beta-Na<sub>3</sub>PS<sub>4</sub> was studied in ML-DFT-r2SCAN, where its estimated ∂E<sub>g</sub>/∂(ln V) equals 1.66 eV.

F12 Ni1 V2 (P-1, No. 2) was studied in ML-r2SCAN+U+rVV10, where its estimated ∂E<sub>g</sub>/∂(ln V) equals 0.85 eV.

Mo3 Ni4 S10 (P-1, No. 2) was studied in ML-DFT-r2SCAN, where its estimated ∂E<sub>g</sub>/∂(ln V) equals 1.45 eV.

BaSnTeO6 (P312) was studied in ML-DFT-r2SCAN, where its estimated ∂E<sub>g</sub>/∂(ln V) equals -4.17 eV.

Within ML-DFT-r2SCAN, AgCr3Se5 (C2/m) is found to have an estimated ∂E<sub>g</sub>/∂(ln V) of 1.17 eV.

Cu1 Hf1 Mo1 O6 (P4<sub>2</sub>nm, No. 102) was studied in ML-DFT-r2SCAN, where its estimated ∂E<sub>g</sub>/∂(ln V) equals 1.10 eV.

Within ML-r2SCAN+rVV10, Ag2Te2O5 (Ima2) is found to have an estimated ∂E<sub>g</sub>/∂(ln V) of 1.23 eV.

Sr2ZnAs2 (Cmc21) was studied in ML-r2SCAN+rVV10, where its estimated ∂E<sub>g</sub>/∂(ln V) equals -2.71 eV.

Within ML-DFT-r2SCAN, Cr1 O4 Zn1 (C2/m, No. 12) is found to have an estimated ∂E<sub>g</sub>/∂(ln V) of 2.12 eV.

Cl2 O1 Se1 (P2<sub>1</sub>/c, No. 14) was studied in ML-r2SCAN+rVV10, where its estimated ∂E<sub>g</sub>/∂(ln V) equals 1.05 eV.

Cd1 S4 Zn1 (Pa-3, No. 205) was studied in ML-DFT-r2SCAN, where its estimated ∂E<sub>g</sub>/∂(ln V) equals -1.19 eV.

Within ML-r2SCAN+U, As1 Cr1 Mg2 O6 (P2<sub>1</sub>/m, No. 11) is found to have an estimated ∂E<sub>g</sub>/∂(ln V) of -3.67 eV.

Ba3 Mg1 O4 (Cmce, No. 64) was studied in ML-DFT-r2SCAN, where its estimated ∂E<sub>g</sub>/∂(ln V) equals 1.34 eV.

Within ML-r2SCAN+U, Gd4 O15 Pr2 Zn6 (Pbca, No. 61) (remark: 4f levels left out) is found to have an estimated ∂E<sub>g</sub>/∂(ln V) of -1.84 eV.

As8 Be1 Ca8 Zn3 (Ibam, No. 72) was studied in ML-r2SCAN+rVV10, where its estimated ∂E<sub>g</sub>/∂(ln V) equals 1.70 eV.

Within ML-DFT-r2SCAN, Ca2HfMg2SiS8 (P21/c) is found to have an estimated ∂E<sub>g</sub>/∂(ln V) of 1.79 eV.

Cd3 F13 Ge1 Na3 (Cm, No. 8) was studied in ML-DFT-r2SCAN, where its estimated ∂E<sub>g</sub>/∂(ln V) equals -1.83 eV.

Ca2 Co1 Ir1 O6 (P2<sub>1</sub>/c, No. 14) was studied in ML-r2SCAN+U, where its estimated ∂E<sub>g</sub>/∂(ln V) equals 1.54 eV.

Cr1 F6 K2 (Fm-3m, No. 225) was studied in ML-r2SCAN+U, where its estimated ∂E<sub>g</sub>/∂(ln V) equals 0.48 eV.

Al1 B2 I3 O9 (C2/c, No. 15) was studied in ML-DFT-r2SCAN, where its estimated ∂E<sub>g</sub>/∂(ln V) equals 1.42 eV.

Within ML-DFT-r2SCAN, Ca1 O4 Ra3 (R3m, No. 160) is found to have an estimated ∂E<sub>g</sub>/∂(ln V) of -0.05 eV.

B1 Br7 Te1 (P1, No. 1) was studied in ML-r2SCAN+U+rVV10, where its estimated ∂E<sub>g</sub>/∂(ln V) equals 0.86 eV.

CuLa2F8 (Cm) was studied in ML-DFT-r2SCAN, where its estimated ∂E<sub>g</sub>/∂(ln V) equals 1.19 eV.

Ge1 H4 (P2<sub>1</sub>/c, No. 14) was studied in ML-r2SCAN+rVV10, where its estimated ∂E<sub>g</sub>/∂(ln V) equals 2.19 eV.